Machine-learning estimates, not calculations

* KDyS2(0001) on KAuO2(001): estimated r²SCAN+rVV10 work of separation 0.84 J m⁻²
* ZrGe(001) on Cs2Se3(110): estimated r²SCAN+rVV10 (remark: this method failed a lab check: work of separation) work of separation 1.21 J m⁻²
* P3121 GaAsO4(0001) on P63/mmc WSe2(0001): estimated r²SCAN+rVV10 work of separation 0.38 J m⁻²
* HfO2(010) (Pbca) on K2Se(110): estimated r²SCAN+rVV10 work of separation 0.89 J m⁻²
* FeRh(100) on SnO2(101): estimated r²SCAN+rVV10 (remark: this method failed a lab check: work of separation) work of separation 3.52 J m⁻²
* Pm-3n V3Sb(110) on I41/a CaWO4(112): estimated r²SCAN+rVV10 (remark: this method failed a lab check: work of separation) work of separation 2.25 J m⁻²
* V3Sn(100) on Nb3Ge(110): estimated r²SCAN+rVV10 work of separation 4.33 J m⁻²
* TaP(101) on Pb3O4(100): estimated r²SCAN+rVV10 (remark: this method failed a lab check: work of separation) work of separation 2.6 J m⁻²
* BaMg2As2(0001) on RbLuS2(10-14): estimated r²SCAN+rVV10 work of separation 0.73 J m⁻²
* I4/mmm NbGa3(001) on Pnma SrHfO3(010): estimated r²SCAN+rVV10 (remark: this method failed a lab check: work of separation) work of separation 1.2 J m⁻²
* CuAu3(100) on PbF2(110): estimated r²SCAN+rVV10 (remark: this method failed a lab check: work of separation) work of separation 0.62 J m⁻²
* CuAu3(111) on Nb2O5(100): estimated r²SCAN+rVV10 (remark: this method failed a lab check: work of separation) work of separation 0.89 J m⁻²
* Pd3Sn(110) on Cu3NbSe4(110): estimated r²SCAN+rVV10 (remark: this method failed a lab check: work of separation) work of separation 1.46 J m⁻²
* Nb3Se4(10-10) on TiH2(101): estimated r²SCAN+rVV10 work of separation 1.27 J m⁻²
* NbSe2(0001) on Mg4Nb2O9(0001): estimated r²SCAN+rVV10 (remark: this method failed a lab check: work of separation) work of separation 0.6 J m⁻²
* Li(110)–C40-type VSi2(11−21) interface: estimated r²SCAN+rVV10 (remark: this method has passed no lab check, and failed one on pairs that react) work of separation 1.68 J m⁻²
* InGaN2(010) [wurtzite (10-10)] on Si2N2O(010): estimated r²SCAN+rVV10 work of separation 1.78 J m⁻²
* IrGe4(10-11) on Pt(111): estimated r²SCAN+rVV10 work of separation 3.25 J m⁻²
* TiSb2(110) on B6O(01-12): estimated r²SCAN+rVV10 (remark: this method failed a lab check: work of separation) work of separation 2.71 J m⁻²
* LaS(100) on Nb4N5(100): estimated r²SCAN+rVV10 work of separation 1.92 J m⁻²
* Cu(111) on TiGe2(010): estimated r²SCAN+rVV10 work of separation 2.56 J m⁻²
* TiAl(101) on Ti6O(10-10): estimated r²SCAN+rVV10 work of separation 3.5 J m⁻²
* Sr3Ti2O7(001) on CaGe2O5(010): estimated r²SCAN+rVV10 work of separation 0.6 J m⁻²
* HfH2(101) on RuP2(010): estimated r²SCAN+rVV10 (remark: this method failed a lab check: work of separation) work of separation 2.55 J m⁻²
* WB2(0001) on HfO2(010) (Pbca): estimated r²SCAN+rVV10 (remark: this method failed a lab check: work of separation) work of separation 2.6 J m⁻²
* Fm-3m CoSi2(111) on I4/mmm Sr4P2O(110): estimated r²SCAN+rVV10 (remark: this method failed a lab check: work of separation) work of separation 0.93 J m⁻²
* Fm-3m Pd(111) on Ibam Ba2ZnAs2(110): estimated r²SCAN+rVV10 (remark: this method failed a lab check: work of separation) work of separation 1.59 J m⁻²
* Bi2Ir2O7(110) on GaSb(110): estimated r²SCAN+rVV10 (remark: this method failed a lab check: work of separation) work of separation 1.09 J m⁻²
* BaPd(010) on PbCl2(100): estimated r²SCAN+rVV10 (remark: this method failed a lab check: work of separation) work of separation 0.85 J m⁻²
* HoTl(110) on AlB2-type YSi2(10-10): estimated r²SCAN+rVV10 work of separation 1.84 J m⁻²
* WB(001) on Ta2C(0001): estimated r²SCAN+rVV10 work of separation 5.94 J m⁻²
* Nd2O3(0001) on LiF(100): estimated r²SCAN+rVV10 work of separation 0.55 J m⁻²